At the ML-r2SCAN+rVV10 level, hexagonal cesium magnesium iodide (CsMgI3) in No. 194 shows a m_e* of 0.5 m0.

According to ML-r2SCAN+rVV10, orthorhombic strontium silver selenide SrAg2Se2 in No. 62 has a m_e* of 0.18 m0.

According to ML-r²SCAN, Ba6Ti5OS15 in C2221 has a m_e* of 1.1 m0.

At the ML-r²SCAN level, monoclinic BFrH3 in No. 12 shows a m_e* of 0.7 m0.

At the ML-r²SCAN level, monoclinic barium scandium neptunium oxide Ba2ScNpO6 in No. 12 shows a m_e* of 13 m0.

According to ML-r2SCAN+rVV10, orthorhombic thorium germanate (ThGeO4) in No. 36 has a m_e* of 0.6 m0.

At the ML-r²SCAN level, monoclinic magnesium scandium hafnium nitride MgSc2HfN4 in No. 10 shows a m_e* of 0.3 m0.

According to ML-r2SCAN+rVV10, monoclinic HI6Pa in No. 12 has a m_e* of 12 m0.